Surrogate-model predictions

P4/mcc TaTe4(100) on P42/mnm SnO2(110) | ML-estimated r2SCAN+rVV10 (remark: this method failed a lab check: work of separation) | interface separation energy: 0.6 J m⁻²
P63/mmc Ti3Al(10-10) on P42/mnm MoO2(100) | ML-estimated r2SCAN+rVV10 | interface separation energy: 4.2 J m⁻²
Li(110) on SiC(10−10) (4H structure) | ML-estimated r2SCAN+rVV10 (remark: this method failed its lab check) | work of interfacial separation per unit area: 2.9 J m⁻²
Cmcm tantalum monoboride (010) grown on Im-3m tungsten(110) | ML-estimated r2SCAN+rVV10 | interface separation energy: 6.4 J m⁻²
R-3m Sb2Te2Se(0001) on F-43m InP(111)B | ML-estimated r2SCAN+rVV10 | interface separation energy: 0.3 J m⁻²
Fm-3m mercury polonide (100) grown on I4/mcm thallium indium ditelluride (110) | ML-estimated r2SCAN+rVV10 (remark: this method failed a lab check: work of separation) | interface separation energy: 0.6 J m⁻²
Pm-3m RbGeI3(110) on R3c BiFeO3(11-20) | ML-estimated r2SCAN+rVV10 | interface separation energy: 0.6 J m⁻²
P6/mmm magnesium diboride (10-10) grown on P-4m2 Ga2AsP(100) [zincblende (110)] | ML-estimated r2SCAN+rVV10 (remark: this method failed a lab check: work of separation) | interface separation energy: 2.4 J m⁻²